Neural-network predictions for possibly hypothetical materials (not first-principles results)

When In₄AsP₃S₃O₉ (space group Cmm2) is calculated with ML-r2SCAN meta-GGA, the valence band DOS mass is 4.6 mₑ.
We ran ML-r2SCAN meta-GGA on BaGd2CaO5 (space group Pnma) and found that its valence band DOS mass is 5.2 mₑ.
When Rb₃InYb₂O₆ (space group P31m) is calculated with ML-r2SCAN meta-GGA, the valence band DOS mass is 7.7 mₑ.
When K2TiP2 (space group Ibam) is calculated with ML-r2SCAN+rVV10, the valence band DOS mass is 1.21 mₑ.
When HfGeO4 (space group P2/c) is calculated with ML-r2SCAN meta-GGA, the valence band DOS mass is 5.2 mₑ.
We ran ML-r2SCAN+U on Fr3Ca2PaO6 (space group C2/m) and found that its valence band DOS mass is 5.2 mₑ.
When NaSnSeF (space group C2) is calculated with ML-r2SCAN meta-GGA, the valence band DOS mass is 1.26 mₑ.
When C₁₄H₁₃N₃O₄S₂ (space group P1̄) is calculated with ML-r2SCAN+rVV10, the valence band DOS mass is 8.3 mₑ.
When MnTlF₃ (space group Pm3̄m) is calculated with ML-r2SCAN+U, the valence band DOS mass is 20.7 mₑ.
When BaZn(TiO₃)₂ (space group R3̄) is calculated with ML-r2SCAN+U, the valence band DOS mass is 4.2 mₑ.
We ran ML-r2SCAN+U on NiW₃O₈ (space group C2) and found that its valence band DOS mass is 3.53 mₑ.
We ran ML-r2SCAN meta-GGA on Li₂Mg₂O₃ (space group R3̄m) and found that its valence band DOS mass is 4.4 mₑ.